formula & space group & system & theory & remark & result \\
\hline
BaCo(TeO3)2 & Pnma & - & ML-r2SCAN+U and HSE06 & - & static relative permittivity 12 \\
rhombohedral TiIr$_{2}$Al$_{3}$ & R3m & - & ML-DFT (r2SCAN) & - & bulk modulus 193 GPa \\
monoclinic Tl$_{2}$Y$_{2}$PaSe$_{6}$ & C2/m & point defect V$_{Se}$ & ML-hybrid DFT (HSE06) & further charges may be stable & charge-state transition level (0/-) referenced to the VBM 1.5 eV \\
GaSbSe glass (atomic ratio Ga:Sb:Se = 14:17:69) & - & - & ML-r2SCAN with HSE06's shift & a learned potential made the glass; this method failed a lab check & predicted Tauc gap energy E$_{T}$ 1.3 eV \\
monoclinic CaC$_{7}$N$_{10}$ & Pc & - & ML-DFT (r2SCAN) & - & m$_{e}$* 3 mₑ \\
glassy TaCoB (atomic ratio Ta:Co:B = 51:31:18) & - & - & ML-DFT (r2SCAN) & a learned potential made the glass & volumetric mass density 13.8 g/cc \\
monoclinic KVO$_{3}$ & Cm & - & ML-hybrid DFT (HSE06) & - & static relative permittivity 9 \\
Y$_{3}$Pt/HfSiO$_{4}$, interfacial oxygen 7 nm⁻² & - & - & ML-DFT (r2SCAN) & a learned potential made the glass; this method failed a lab check & EWF 3.7 eV \\
triclinic LiZn$_{4}$Ga$_{5}$S$_{12}$ & P$\bar{1}$ & temperature: 300 & ML-DFT (r2SCAN) & - & isotopically pure average lattice thermal conductivity at 300 K (r2SCAN, BTE) 9 W m⁻¹ K⁻¹ \\
junction between GaAsSb (18.75% Sb) and In$_{0.9375}$Ga$_{0.0625}$As$_{0.4375}$P$_{0.5625}$ on InP(001) & - & - & ML-HSE06+SOC & this method failed a lab check & conduction-band offset (second layer minus the first layer) -0.1 eV \\
tetragonal KCuIn$_{3}$ & I4mm & - & ML-DFT (r2SCAN) & - & bulk modulus 40 GPa \\
In0.375Ga0.625As0.625P0.375/In0.375Ga0.625P on In0.1875Ga0.8125As(001) & - & - & ML-HSE06+SOC & this method failed a lab check & valence-band offset (first layer minus the second layer) 0.2 eV \\